Output of a DFT surrogate for possibly hypothetical materials (not first-principles results)

[ML-r²SCAN] FeCr3As6 [R-3]: Poisson ratio = 0.203
[ML-r²SCAN] Sc3ZrAl2 [P4/mmm, No. 123]: Poisson ratio = 0.255
[ML-r2SCAN+rVV10] C3H7SrN2O2S [P-1, No. 2]: Poisson ratio = 0.306
[ML-r2SCAN+rVV10] AgBeInSe3 [Cm, No. 8]: Poisson ratio = 0.341
[ML-r2SCAN+rVV10] Sr21Ga12Pb3O8 [I4/mmm, No. 139]: Poisson ratio = 0.216
[ML-r²SCAN] ScTiRu2 [R-3m]: Poisson ratio = 0.311
[ML-r²SCAN] VCr4B2 [Cmmm]: Poisson ratio = 0.196
[ML-r²SCAN] Ca2Ho2Au3 [R-3m]: Poisson ratio = 0.349
[ML-r²SCAN] Pr2Pt3AgAl4 [P-4m2, No. 115]: Poisson ratio = 0.397
[ML-r²SCAN] La3Cd5 [I4/mcm, No. 140]: Poisson ratio = 0.339
[ML-r²SCAN] CaPbTeO6 [P4_2nm, No. 102]: Poisson ratio = 0.316
[ML-r²SCAN] CaTi2Mo5 [Immm, No. 71]: Poisson ratio = 0.318
[ML-r2SCAN+U] K2Mn3V2O8(OH)2 [C2/m, No. 12]: Poisson ratio = 0.308
[ML-r²SCAN] VRh2Ir [Cmcm, No. 63]: Poisson ratio = 0.269
[ML-r²SCAN] Li2H6PdPt [Pmmn, No. 59]: Poisson ratio = 0.293
[ML-r2SCAN+rVV10] YMgScS4 [P2_1/c, No. 14]: Poisson ratio = 0.287